Estimates, from a fitted model

Table. ML-estimated Debye temperature θ_D [kelvin].
Mn2.15Ir4.25Co0.75B2: 320
BiMg2: 210
CeMg2Ge4O12: 490
InNdO4Sr: 410
Y2GeS2: 320
Ir0.67Se1.8O0.2: 250
Cs18Al2Hg3P10: 130
PPd2In: 220
InPW: 310
Ni(MnSn)6: 310
YSi2I2: 190
Fe3H4Se4O18: 380
Ti0.6Ta0.4B1.97: 890
Cs2Eu2BiPO8: 260
ErCuPb: 260
La5Tl3Te: 160
AsV2: 430
Tl2In: 86
InCu: 250
Al3Ni2Sr5: 190
ZrPt2Ga: 180
Nb5Ga2Ni: 370
GaS3: 250
LuTi6Si6: 580
Sr2ErIrO6: 400
EuNiAs: 250
BaAs2Mg2O8 (R-3, no. 148): 420
MgSn3 (Pm-3m): 190
La2Pt3Al5: 280
SrAl0.75Ga0.25Ge: 280
Ca0.8Sr0.2Co1.86As2: 270
CeCr4Ga8: 340